Estimates for ideal, clean interfaces

compound & method & remark & work per unit area to separate the interface into two free surfaces [J/m²] \\
\hline
trigonal MgO$_{2}$H$_{2}$(0001) on cubic NaCl(100) & ML-predicted r2SCAN+rVV10 & - & 0.28 \\
cubic UO$_{3}$(100) on cubic TiPtGe(110) & ML-predicted r2SCAN+rVV10 & - & 2.15 \\
cubic Co$_{2}$FeGa(111) on cubic Cr(100) & ML-predicted r2SCAN+rVV10 & - & 4.59 \\
cubic YPt$_{3}$(100) on rhombohedral Ba$_{3}$Nb$_{2}$O$_{8}$(01-12) & ML-predicted r2SCAN+rVV10 & this method failed a lab check: work of separation & 1.06 \\
Pm-3m AuZn(111) on P-3m1 CaMg2As2(10-11) & ML-predicted r2SCAN+rVV10 & this method failed a lab check: work of separation & 1.36 \\
Fm-3m LaMg3(111) on R-3 CaMgC2O6(10-14) & ML-predicted r2SCAN+rVV10 & this method failed a lab check: work of separation & 0.7 \\
R-3m PtCoO2(11-20) on P-3m1 MgBr2(0001) & ML-predicted r2SCAN+rVV10 & this method failed a lab check: work of separation & 0.42 \\
Im-3m Ta(100) on P42/mnm SnO2(110) & ML-predicted r2SCAN+rVV10 & this method failed a lab check: work of separation & 3.73 \\
monoclinic BiVO$_{4}$(110) on orthorhombic MgSiN$_{2}$(120) & ML-predicted r2SCAN+rVV10 & - & 1.56 \\
hexagonal Hf$_{5}$Si$_{3}$(0001) on rhombohedral GaGeTe(0001) & ML-predicted r2SCAN+rVV10 & this method failed a lab check: work of separation & 1.81 \\
cubic NdN(100) on orthorhombic NaMgF$_{3}$(101) & ML-predicted r2SCAN+rVV10 & - & 1.41 \\
hexagonal Cd(0001) on cubic AlAs(110) & ML-predicted r2SCAN+rVV10 & this method failed a lab check: work of separation & 0.61 \\